Learned estimates of DFT results for known or invented materials (not simulated directly):

We ran ML-r²SCAN on LaPd3 on AlN(0001) and found that its interfacial energy is 1.6 J/m2.
We ran ML-r²SCAN on Si (001) with a La$_{3}$In overlayer, with segregated Y and found that its interfacial energy is -0.9 J/m2.